Estimates, from a fitted model

ML-estimated Debye temperature Θ_D [K]:
Bi2SbSc | 151
CuRbTe | 198
Na4O12Zr5 | 519
BaCu2SnTe4 | 184
Co0.348Ir0.232Rh0.36Se2 [Pa-3, cubic] | 270
SrCo2As1.2Sb0.8 | 248
Ge2HoRh2 [I4/mmm, tetragonal] | 314
RbTl2 | 106